These calculated values have been blurred a little, so none is exact

cubic CaF2, interstitial F beside a F_i interstitial; approximate HSE06 (remark: the host may rearrange around F_i(+1)); association energy for F_i(0) + F_i(+1) → F_i–F_i(+1) 0.47 eV
rhombohedral LaAlO3 [R-3c], single H interstitial immediately neighbouring one Sr atom in place of a host La atom; approximate HSE06; binding energy at E_F = the conduction band's bottom 0.05 eV
rock-salt MgO, Al atom occupying a Mg site paired with a F atom occupying an O site; approximate HSE06; binding energy (positive if they attract) (Al_Mg(+1) + F_O(+1) → Al_Mg–F_O(+2)) -0.43 eV
monoclinic HfO2 [P21/c], substitutional C on the O sublattice paired with Sn replacing a Hf atom; approximate HSE06; binding energy for all-neutral constituents 1.02 eV
germanium, P_Ge-Sb_Ge pair; approximate HSE06; binding energy with pair and constituents neutral 0.41 eV
β-Ga2O3, Hf_Ga-Li_Ga pair; approximate HSE06; fixed-charge binding energy (q = 0) 0.74 eV
orthorhombic Si2N2O, Al on Si's site next to a vacancy of O; approximate HSE06; neutral binding energy 1.88 eV
zinc-blende CdTe, Cl_Te-Ga_Cd pair; approximate HSE06; binding energy (positive if they attract) (Cl_Te(+1) + Ga_Cd(+1) + 2 e⁻ → Cl_Te–Ga_Cd(0)) 1.07 eV
wurtzite GaN, calcium substituting for gallium beside carbon in place of one gallium atom; approximate HSE06; binding energy (positive if they attract) (between neutral defects) 4.59 eV
SiGe, ordered as zinc blende (the real alloy is random), first-neighbour pair formed by a single As atom replacing Si and substitutional B on the Ge site; approximate HSE06; binding energy evaluated at the valence band's top 0.5 eV
4H-SiC [P63mc], O_i interstitial beside a N atom at an interstitial site; approximate HSE06 (remark: N_i–O_i can rearrange into a lower defect; N_i can rearrange into a lower defect); binding energy for N_i(-1) + O_i(0) → N_i–O_i(-1) 1.57 eV
BN [F-43m], Be on B's site next to O on N's site; approximate HSE06; neutral complex dissociation energy 6.5 eV
zinc-blende InP [F-43m], Sn substituting for In adjacent to a vacancy left by a missing In atom; approximate HSE06 (remark: Sn_In–v_In(+1) can rearrange into a lower defect; Sn_In–v_In can rearrange into a lower defect; v_In(0) can rearrange into a lower defect; the host may rearrange around v_In(0); v_In can rearrange into a lower defect); fixed-charge binding energy (q = +1) -0.08 eV
α-Al2O3 [R-3c], C_Al-V_Al complex; approximate HSE06 (remark: v_Al(+2) can rearrange into a lower defect; the host may rearrange around v_Al(+2); v_Al can rearrange into a lower defect); binding energy associated with C_Al(+1) + v_Al(+2) → C_Al–v_Al(+3) 0.85 eV
α-quartz SiO2 [P3221], empty O lattice site adjacent to a single Zr atom replacing Si; approximate HSE06; association energy for Zr_Si(0) + v_O(0) → Zr_Si–v_O(0) -0.2 eV
wurtzite ZnO [P63mc], V_O defect and Li on the Zn sublattice side by side; approximate HSE06 (remark: Li_Zn probably holds its hole too weakly here); binding energy (positive if they attract) (Li_Zn(-1) + v_O(0) → Li_Zn–v_O(-1)) 0.08 eV